Surrogate-model predictions for known or invented materials.

## triclinic ordered BaSe1.5S0.5 in P1, triclinic
ML-r2SCAN+rVV10 results
elastic constant (C66): 16.2 GPa